Ga3PtSnAu (No. 129) was studied in ML-r2SCAN, where its interband part of Im ε(ω) at a photon energy of 2 eV equals 20.6. CdNi7Sb2As2 (No. 139) was studied in ML-r2SCAN, where its interband part of Im ε(ω) at a photon energy of 2 eV equals 17.6. Within ML-r2SCAN, AuY2Ge (No. 38) is found to have an interband part of Im ε(ω) at a photon energy of 2 eV of 18.7. Within ML-r2SCAN, Ba6Ga2Pd9Rh3 (I4/mmm) is found to have an interband part of Im ε(ω) at a photon energy of 2 eV of 15.3. Within ML-r2SCAN, AlSc7 (No. 225) is found to have an interband part of Im ε(ω) at a photon energy of 2 eV of 11.9. Within ML-r2SCAN, InAu2 (No. 139) is found to have an interband part of Im ε(ω) at a photon energy of 2 eV of 15.9. Within ML-r2SCAN, Cu3Mg (No. 166) is found to have an interband part of Im ε(ω) at a photon energy of 2 eV of 7.3. Within ML-r2SCAN, Ru3Fe2 (No. 166) is found to have an interband part of Im ε(ω) at a photon energy of 2 eV of 36.9. Within ML-r2SCAN, Sr2NbGe (P4/mmm) is found to have an interband part of Im ε(ω) at a photon energy of 2 eV of 12.7. Zr7Al8VPAu8N7 (No. 63) was studied in ML-r2SCAN, where its interband part of Im ε(ω) at a photon energy of 2 eV equals 17.4. Within ML-r2SCAN, Co2RuMg3 (No. 71) is found to have an interband part of Im ε(ω) at a photon energy of 2 eV of 21.7. FeLa2BaO (No. 123) was studied in ML-r2SCAN, where its interband part of Im ε(ω) at a photon energy of 2 eV equals 15.1. Within ML-r2SCAN, Sm3Al4CuRh3 (P-62m) is found to have an interband part of Im ε(ω) at a photon energy of 2 eV of 21.1. Within ML-r2SCAN, AgCu7 (No. 187) is found to have an interband part of Im ε(ω) at a photon energy of 2 eV of 10.5. Within ML-r2SCAN, AlZn2Hf3 (No. 123) is found to have an interband part of Im ε(ω) at a photon energy of 2 eV of 20.2. Within ML-r2SCAN, RhInAuGe (F-43m) is found to have an interband part of Im ε(ω) at a photon energy of 2 eV of 20.7. FeNi8Ti2 (No. 12) was studied in ML-r2SCAN, where its interband part of Im ε(ω) at a photon energy of 2 eV equals 31.8. Within ML-r2SCAN+rVV10, Rh3MgBa2Se4 (No. 115) is found to have an interband part of Im ε(ω) at a photon energy of 2 eV of 7.2. Ag4Pd5Sm (No. 65) was studied in ML-r2SCAN, where its interband part of Im ε(ω) at a photon energy of 2 eV equals 17.6. Within ML-r2SCAN, Ir3Ca2Ge5 (No. 72) is found to have an interband part of Im ε(ω) at a photon energy of 2 eV of 13.8. Ir4Nb5C (No. 123) was studied in ML-r2SCAN, where its interband part of Im ε(ω) at a photon energy of 2 eV equals 25.3. Within ML-r2SCAN, InBa3N (No. 127) is found to have an interband part of Im ε(ω) at a photon energy of 2 eV of 7.9. Within ML-r2SCAN, RuTcSc2 (No. 225) is found to have an interband part of Im ε(ω) at a photon energy of 2 eV of 9.2. La49Hf8Sn7 (P4/mcc) was studied in ML-r2SCAN, where its interband part of Im ε(ω) at a photon energy of 2 eV equals 20.9. Within ML-r2SCAN, Ag2VSc2 (No. 38) is found to have an interband part of Im ε(ω) at a photon energy of 2 eV of 16.4. Within ML-r2SCAN, CoMoNbY (No. 216) is found to have an interband part of Im ε(ω) at a photon energy of 2 eV of 28.8. BaCuGe2Te3O4 (R-3m) was studied in ML-r2SCAN, where its interband part of Im ε(ω) at a photon energy of 2 eV equals 2.35. Within ML-r2SCAN, CuPt9Rh2 (No. 123) is found to have an interband part of Im ε(ω) at a photon energy of 2 eV of 24.9. Zn2Fe3W (No. 65) was studied in ML-r2SCAN, where its interband part of Im ε(ω) at a photon energy of 2 eV equals 25.1. Y12BTe5As5C (C2/m) was studied in ML-r2SCAN, where its interband part of Im ε(ω) at a photon energy of 2 eV equals 6.31. AuNbGe2 (No. 123) was studied in ML-r2SCAN, where its interband part of Im ε(ω) at a photon energy of 2 eV equals 26.8. Ni2CaAs2 (No. 129) was studied in ML-r2SCAN, where its interband part of Im ε(ω) at a photon energy of 2 eV equals 8.8.